Estimates for ideal, clean interfaces

When VRh₃(111) (Pm3̄m) on ScNi₂(111) (Fd3̄m) is calculated with estimated r2SCAN+rVV10, the work of separation is 4.6 J/m2.